{"compound": "BaIr2Zn2", "space_group": "P21/m", "method": "ML-r2SCAN", "reflectance at 550 nm [%]": 53.6}
{"compound": "Mg6NiP2", "space_group": "P-62m, hexagonal", "method": "ML-r2SCAN", "reflectance at 550 nm [%]": 50.1}
{"compound": "Sc5Bi", "space_group": "Cmmm, orthorhombic", "method": "ML-r2SCAN", "reflectance at 550 nm [%]": 43.3}
{"compound": "EuPd3Hf", "space_group": "Imma, orthorhombic", "method": "ML-r2SCAN", "reflectance at 550 nm [%]": 48.2}
{"compound": "La4MnGe4Mo4Ru3", "space_group": "Amm2, orthorhombic", "method": "ML-r2SCAN", "reflectance at 550 nm [%]": 52.3}
{"compound": "Ca2YMg9", "space_group": "R-3m, rhombohedral", "method": "ML-r2SCAN", "reflectance at 550 nm [%]": 64.5}
{"compound": "Ca2Pd3Nb", "space_group": "P4/mmm, tetragonal", "method": "ML-r2SCAN", "reflectance at 550 nm [%]": 54.9}
{"compound": "Nb2Ni2In", "space_group": "P4/mbm", "method": "ML-r2SCAN", "reflectance at 550 nm [%]": 56.6}
{"compound": "Al3Rh2Cu", "space_group": "P4/mmm, tetragonal", "method": "ML-r2SCAN", "reflectance at 550 nm [%]": 52.5}
{"compound": "Ca2Zn5Al3", "space_group": "Ibam, orthorhombic", "method": "ML-r2SCAN", "reflectance at 550 nm [%]": 54.1}
{"compound": "Ta4GaInC2", "space_group": "P-6m2, hexagonal", "method": "ML-r2SCAN", "reflectance at 550 nm [%]": 44.8}
{"compound": "Sc2Ni4SnAs3", "space_group": "P-4m2, tetragonal", "method": "ML-r2SCAN", "reflectance at 550 nm [%]": 49.9}